Estimates, from a fitted model

# ML-estimated highest phonon frequency [cm⁻¹]; ML-estimated heat of formation [eV/atom]
Al3SbAs2 (F-43m): 368 -0.47
Ba2Li3BeP3: 551 -0.9
Te0.99Re0.01O2: 793 -1.1
TiFeBiRhO6: 697 -1.8
V2S9: 562 -0.53
PrTa2CrBi5O18: 881 -2.1
C2KLi: 2059 -0.05
Mg7Hf(BO3)6: 1376 -3.0